Surrogate-model predictions

Cu(111)/B-terminated W₂B(001) (CuAl2 type); ML-estimated r2SCAN+rVV10 (remark: this method has passed no lab check, and failed one on pairs that react); work of interfacial separation per unit area: 3.47 J m-2
CaS(100) (Fm3̄m)/CuPN₂(101) (I4̄2d) junction; ML-estimated r2SCAN+rVV10; interface separation energy: 1.29 J m-2
Fddd TiGe2(111) on I41/amd CaCrO4(101); ML-estimated r2SCAN+rVV10 (remark: this method failed a lab check: work of separation); interface separation energy: 0.55 J m-2
Hf₅Te₄(110) (I4/m)/MgSe(100) (Fm3̄m) junction; ML-estimated r2SCAN+rVV10 (remark: this method failed a lab check: work of separation); interface separation energy: 0.76 J m-2
HoHg(110) (Pm3̄m)/GeO₂(100) (P4₂/mnm) junction; ML-estimated r2SCAN+rVV10 (remark: this method failed a lab check: work of separation); interface separation energy: 2.86 J m-2
La(111) on HfN(110) (rock salt structure); ML-estimated r2SCAN+rVV10 (remark: this method has passed no lab check, and failed one on pairs that react); work of interfacial separation per unit area: 3.14 J m-2
RbErO₂(0001) (R3̄m)/Al₅C₃N(0001) (P6₃/mmc) junction; ML-estimated r2SCAN+rVV10; interface separation energy: 0.32 J m-2
NbN(101̄2) (P6̄m2)/PtCoO₂(0001) (R3̄m) junction; ML-estimated r2SCAN+rVV10; interface separation energy: 5.8 J m-2
Pm-3m Sc3InN(110) on C2/m TiO(001); ML-estimated r2SCAN+rVV10; interface separation energy: 2.38 J m-2
P42/mnm RuO2(100) on Fm-3m ThN(100); ML-estimated r2SCAN+rVV10; interface separation energy: 4.04 J m-2
Mo(100) (Im3̄m)/SrMg₂As₂(0001) (P3̄m1) junction; ML-estimated r2SCAN+rVV10 (remark: this method failed a lab check: work of separation); interface separation energy: 2.32 J m-2
C2 Ni5Ge3(100) on R-3m CuAlO2(11-20); ML-estimated r2SCAN+rVV10 (remark: this method failed a lab check: work of separation); interface separation energy: 1.52 J m-2
ThRh₃(111) (Pm3̄m)/MoS₂(0001) (R3m) junction; ML-estimated r2SCAN+rVV10 (remark: this method failed a lab check: work of separation); interface separation energy: 1.47 J m-2
Pt(100) (Fm3̄m)/KN₃(001) (I4/mcm) junction; ML-estimated r2SCAN+rVV10 (remark: this method failed a lab check: work of separation); interface separation energy: 1.09 J m-2
R-3m RbLaSe2(10-14) on I4/mmm Na4OI2(001); ML-estimated r2SCAN+rVV10; interface separation energy: 0.43 J m-2
In(101) (I4/mmm)/Si₃Ge(110) (P4̄m2) [diamond structure (100)] junction; ML-estimated r2SCAN+rVV10 (remark: this method failed a lab check: work of separation); interface separation energy: 1.66 J m-2
P4/mmm TiAl(001) on I4/mmm Hf3Te2(001); ML-estimated r2SCAN+rVV10; interface separation energy: 1.82 J m-2
MoP₂(010) (Cmc2₁)/IrO₂(110) (P4₂/mnm) junction; ML-estimated r2SCAN+rVV10; interface separation energy: 2.34 J m-2
Nb(110) (Im3̄m)/CuAl₂(101) (I4/mcm) junction; ML-estimated r2SCAN+rVV10; interface separation energy: 3.44 J m-2
P63/mmc Cr2AlC(0001) on Pm-3m SrTl(111); ML-estimated r2SCAN+rVV10; interface separation energy: 2.39 J m-2
Ni₃Se₂(011̄2) (R32)/TmNiSb(100) (F4̄3m) junction; ML-estimated r2SCAN+rVV10 (remark: this method failed a lab check: work of separation); interface separation energy: 1.66 J m-2
Cd(0001) (P6₃/mmc)/CaTiO₃(100) (Pnma) junction; ML-estimated r2SCAN+rVV10 (remark: this method failed a lab check: work of separation); interface separation energy: 0.56 J m-2
Co(111) (Fm3̄m)/Mg(0001) (P6₃/mmc) junction; ML-estimated r2SCAN+rVV10; interface separation energy: 2.68 J m-2
Ba₂Bi₂O₅(100) (P2₁/c)/Rb₂TeCl₆(111) (Fm3̄m) junction; ML-estimated r2SCAN+rVV10; interface separation energy: 0.33 J m-2